Rough figures, taken from calculations and perturbed at random.

The complex binding energy (positive means attraction) for W_In^{3+} + V_Zn^{-} -> (W_In-V_Zn)^{2+} obtained with approximate r2SCAN for a tungsten–vacancy defect pair (WIn–VZn) in monoclinic IGZO (P2/m, monoclinic, ordered alloy) (remark: W_In(+3) may not be converged) is about 1.9 eV.
In the approximate HSE06 description of Si on Al's site next to Sr on La's site in rhombohedral LaAlO3 (R-3c), the complex binding energy (positive means attraction) for EF at midgap is about 0.6 eV.
If you need the complex binding energy (positive means attraction) for N_C^{+} + V_Si^{2-} -> (N_C-V_Si)^{-} for a nitrogen–vacancy defect pair (NC–VSi) in 4H-silicon carbide (remark: N_C–v_Si can rearrange into a lower defect; v_Si can rearrange into a lower defect), approximate HSE06 gives about 2.8 eV.
Estimated complex binding energy (positive means attraction) for Sr_Hf^{-} + Sr_Hf^{0} -> (Sr_Hf-Sr_Hf)^{-} for a strontium–strontium defect pair (SrHf–SrHf) in ferroelectric orthorhombic hafnium dioxide (approximate PBE0): 0.62 eV.
Applied to a hafnium–hafnium defect pair (HfSi–HfSi) in α-quartz silicon dioxide (P3_221, trigonal), approximate r2SCAN gives the complex binding energy (positive means attraction) for Hf_Si^{-} + Hf_Si^{0} -> (Hf_Si-Hf_Si)^{-} as 0.60 eV.
Based on approximate HSE06, the complex binding energy (positive means attraction) for EF at midgap for a carbon–phosphorus defect pair (CSi–PGe) in zincblende SiGe (ordered alloy) (remark: C_Si–P_Ge(+1) can rearrange into a lower defect; C_Si(0) can rearrange into a lower defect) is estimated at about -0.86 eV.
For reference, the approximate HSE06 complex binding energy (positive means attraction) for S_O^{+} + Cu_i^{+} -> (S_O-Cu_i)^{2+} for a sulfur–copper defect pair (S_O–Cu_i) in alpha-quartz silicon dioxide (P3_221, trigonal) (remark: S_O–Cu_i(+2) is lower with its parts further apart) is about 0.22 eV.
The approximate r2SCAN prediction for the complex binding energy (positive means attraction) for O_N^{+} + V_Si^{4-} -> (O_N-V_Si)^{3-} of an oxygen–vacancy defect pair (ON–VSi) in sinoite (disilicon dinitride oxide) (remark: O_N–v_Si(-3) may not be converged; O_N–v_Si can rearrange into a lower defect; v_Si(-4) may not be converged; v_Si can rearrange into a lower defect) is 5.46 eV.
Q: What is the approximate HSE06 complex binding energy (positive means attraction) for EF at the VBM for an indium–oxygen defect pair (InGa–OAs) in gallium(III) arsenide? A: 0.12 eV.
Approximate r2SCAN | Ca on Ga's site next to Ca on Ga's site in wurtzite GaN (P63mc) | complex binding energy (positive means attraction) for Ca_Ga^{-} + Ca_Ga^{0} -> (Ca_Ga-Ca_Ga)^{-} | about 0.2 eV
The approximate r2SCAN functional places the complex binding energy (positive means attraction) for N_O^{-} + V_O^{2+} -> (N_O-V_O)^{+} for a nitrogen–vacancy defect pair (NO–VO) in romarchite (stannous oxide) at 0.67 eV.
